Surrogate-model predictions

[surrogate r²SCAN+rVV10] Cu3Au(111)/Sc-ended ScB2(11−21) interface (remark: this method has passed no lab check, and failed one on pairs that react): work of separation = 2.4 J/m^2
[surrogate r²SCAN+rVV10] CuZn(110)/LaScO3(001) interface (remark: this method failed a lab check: a work of adhesion's change between two substrates): work of separation = 1.1 J/m^2
[surrogate r²SCAN+rVV10] P63/mmc Ta4AlC3(0001) on Fm-3m ZrB12(100): work of separation = 4.7 J/m^2
[surrogate r²SCAN+rVV10] P-62m Pd2Ge(11-21) on P-421c Pd4S(110): work of separation = 3.1 J/m^2
[surrogate r²SCAN+rVV10] BiGaO3(010) on top of Rb2S(111): work of separation = 0.8 J/m^2
[surrogate r²SCAN+rVV10] TaRu(101) on top of SrTe(100) (remark: this method failed a lab check: work of separation): work of separation = 1.4 J/m^2
[surrogate r²SCAN+rVV10] I4/mmm ZrAl3(101) on F-43m BeTe(110) (remark: this method failed a lab check: work of separation): work of separation = 1.1 J/m^2
[surrogate r²SCAN+rVV10] cubic GeTe(100) on top of BaMg2P2(10-11): work of separation = 0.8 J/m^2
[surrogate r²SCAN+rVV10] CuPd(110)/LaPO4(010) interface (remark: this method failed a lab check: a work of adhesion's change between two substrates): work of separation = 0.7 J/m^2
[surrogate r²SCAN+rVV10] Ba(110)/WSi-ended W5Si3(110) interface (remark: this method has passed no lab check, and failed one on pairs that react): work of separation = 2.1 J/m^2
[surrogate r²SCAN+rVV10] AgInTe2(110) on top of AgScSe2(10-14): work of separation = 0.5 J/m^2
[surrogate r²SCAN+rVV10] HfSi2(010) on top of GeS(100) (remark: this method failed a lab check: work of separation): work of separation = 1.9 J/m^2
[surrogate r²SCAN+rVV10] HfB2(10-11) on top of Mo2GaC(0001): work of separation = 4.9 J/m^2
[surrogate r²SCAN+rVV10] LuMg(100) on top of NaInSe2(11-20) (remark: this method failed a lab check: work of separation): work of separation = 2.6 J/m^2
[surrogate r²SCAN+rVV10] Pm-3m FeRh(111) on P6/mmm YCu5(0001): work of separation = 3.4 J/m^2
[surrogate r²SCAN+rVV10] ZrRu(111) on top of PtGe(001): work of separation = 3.9 J/m^2
[surrogate r²SCAN+rVV10] C2/c Cu6Sn5(001) on P4/ncc Sr3SiO5(100) (remark: this method failed a lab check: work of separation): work of separation = 1.2 J/m^2
[surrogate r²SCAN+rVV10] P42/mnm MgF2(100) on Fm-3m Rb2PtCl6(100): work of separation = 0.2 J/m^2
[surrogate r²SCAN+rVV10] Im-3m Li(111) on P63/mmc Al5C3N(0001) (remark: this method failed a lab check: work of separation): work of separation = 0.9 J/m^2
[surrogate r²SCAN+rVV10] LaZn(100) on top of BaTe2(101) (remark: this method failed a lab check: work of separation): work of separation = 2.4 J/m^2
[surrogate r²SCAN+rVV10] V3B4(001) on top of InBi(001): work of separation = 2.4 J/m^2
[surrogate r²SCAN+rVV10] P63/mmc AuSn(10-10) on R-3m KSmS2(10-14) (remark: this method failed a lab check: work of separation): work of separation = 0.7 J/m^2
[surrogate r²SCAN+rVV10] YPd3(110) on top of HfH2(112): work of separation = 3.1 J/m^2
[surrogate r²SCAN+rVV10] Ti2GaN(0001) on top of Gd2BiO2(103): work of separation = 3.2 J/m^2
[surrogate r²SCAN+rVV10] BP(110) on top of Ga2Se3(010): work of separation = 0.9 J/m^2
[surrogate r²SCAN+rVV10] R-3c MgCO3(10-14) on R-3c ScBO3(10-14): work of separation = 1.9 J/m^2
[surrogate r²SCAN+rVV10] P63/mmc Lu(0001) on Fm-3m PtIn2(111): work of separation = 2.6 J/m^2
[surrogate r²SCAN+rVV10] Pt2Ge3(100) on top of Ni3P(110): work of separation = 2.5 J/m^2
[surrogate r²SCAN+rVV10] P42/mnm Ti2N(110) on Immm Sr2PdO3(001) (remark: this method failed a lab check: work of separation): work of separation = 2.7 J/m^2
[surrogate r²SCAN+rVV10] NiSi2(111) on top of YOF(0001) (remark: this method failed a lab check: work of separation): work of separation = 0.4 J/m^2
[surrogate r²SCAN+rVV10] P63/mmc CrSb(10-10) on Pm-3m PaIr3(100): work of separation = 3.4 J/m^2
[surrogate r²SCAN+rVV10] MoSi2(001) on top of HfS2(0001) (remark: this method failed a lab check: work of separation): work of separation = 0.7 J/m^2